Ru₇Mg₂P₄ in Pmn2₁ by ML-r2SCAN → rms Fermi velocity ⟨v_F²⟩^(1/2) 2.15 ×10⁵ m/s
Zn₆Er₄SeS₁₁ in Pmmn by ML-r2SCAN+rVV10 shifted to the HSE06 gap → n at 589 nm 2.52